Values estimated by a neural network for possibly hypothetical materials.

Within ML-r2SCAN meta-GGA, FeAg4S4 (111) in I-42m is found to have a surface formation energy of 0.36 J/m².
The (13-1) surface of ScSbSe2 in Pm was studied in ML-r2SCAN+rVV10, where its surface formation energy equals 0.43 J/m².
Within ML-r2SCAN meta-GGA, CuCa8N2 (001) in C2/m is found to have a surface formation energy of 0.46 J/m².
Rh6CaGe4 (10-10) in P-6m2 was studied in ML-r2SCAN meta-GGA, where its surface formation energy equals 1.79 J/m².
Within ML-r2SCAN+rVV10, TaSc2FeS6 (121) in Imma is found to have a surface formation energy of 0.70 J/m².
Within ML-r2SCAN meta-GGA, GaZrAu2 (111) in Fm-3m is found to have a surface formation energy of 1.03 J/m².
GaYGeO5 (121) in Pbam was studied in ML-r2SCAN+U, where its surface formation energy equals 1.35 J/m².
Bi2Sn2Ca5 (100) in Cmce was studied in ML-DFT (PBEsol), where its surface formation energy equals 0.56 J/m².
Within ML-DFT (PBEsol), the (001) surface of CaMg3Ga in P21/m is found to have a surface formation energy of 0.74 J/m².
Th3Sb3P (32-51) in R3c was studied in ML-r2SCAN+rVV10, where its surface formation energy equals 1.23 J/m².
Within ML-r2SCAN+rVV10, the (012) surface of AgGaSSe in I212121 is found to have a surface formation energy of 0.56 J/m².
La4AlAu3 (114) in I-42m was studied in ML-r2SCAN meta-GGA, where its surface formation energy equals 0.88 J/m².
Mn3Ta (001) in Pmmn was studied in ML-r2SCAN meta-GGA, where its surface formation energy equals 2.10 J/m².
Within ML-r2SCAN+rVV10, WVNaK4O4F8 (110) in Pmm2 is found to have a surface formation energy of 0.38 J/m².
GaZr4Si (110) in P4/mcc was studied in ML-r2SCAN meta-GGA, where its surface formation energy equals 2.12 J/m².
Within ML-r2SCAN+rVV10, Be20Te3Se16S (001) in P-1 is found to have a surface formation energy of 0.64 J/m².
The (101) surface of LiTiIr3O7 in Pmmn was studied in ML-r2SCAN meta-GGA, where its surface formation energy equals 1.30 J/m².
ZnBAl2GeN5 (101) in P21 was studied in ML-r2SCAN meta-GGA, where its surface formation energy equals 1.78 J/m².
Within ML-r2SCAN meta-GGA, AlInBaF6 (11-21) in P3m1 is found to have a surface formation energy of 0.41 J/m².
Within ML-r2SCAN+rVV10, the (100) surface of KCuThSe3 in Cmcm is found to have a surface formation energy of 0.65 J/m².
The (211) surface of HfNiBC in P4/nmm was studied in ML-r2SCAN meta-GGA, where its surface formation energy equals 2.23 J/m².
SnInSr4N2 (111) in Amm2 was studied in ML-r2SCAN meta-GGA, where its surface formation energy equals 0.58 J/m².
Ga4PtRh (101) in I41/amd was studied in ML-r2SCAN meta-GGA, where its surface formation energy equals 1.07 J/m².
Y7Ge (112) in Pnma was studied in ML-r2SCAN meta-GGA, where its surface formation energy equals 1.07 J/m².
Al2Ta2V3Si (001) in Cmcm was studied in ML-r2SCAN meta-GGA, where its surface formation energy equals 2.50 J/m².
Ni5Co6Ti3Y3S23 (100) in Pm was studied in ML-RPBE, where its surface formation energy equals 0.49 J/m².
Ru3YSi2 (20-21) in P6/mmm was studied in ML-DFT (PBEsol), where its surface formation energy equals 2.09 J/m².
Within ML-r2SCAN+rVV10, the (101) surface of PrHfPt in P4/nmm is found to have a surface formation energy of 1.64 J/m².
Within ML-r2SCAN+rVV10, Ga36Sb5P31 (210) in P-43m is found to have a surface formation energy of 1.20 J/m².
SnPbK2ISCl4 (01-4) in P-1 was studied in ML-r2SCAN+rVV10, where its surface formation energy equals 0.22 J/m².
Within ML-r2SCAN+rVV10, GdCsSb2Se5 (001) in Pnma is found to have a surface formation energy of 0.32 J/m².
ZnAl6Te4O6 (10-1) in P-1 was studied in ML-r2SCAN+rVV10, where its surface formation energy equals 0.60 J/m².